Surrogate-model predictions

According to ML-predicted r2SCAN+rVV10, a P4_2/mnm molybdenum dioxide (101)/Fdd2 palladium tetrafluoride (100) stack (remark: this method failed a lab check: work of separation) has a work of separation of 3.5 J/m².